Li2GeTe0.5Mo0.5O6 | ML-estimated E_g | 3.3 electron volts
Sm2LuIO4 | ML-estimated E_g | 4.8 electron volts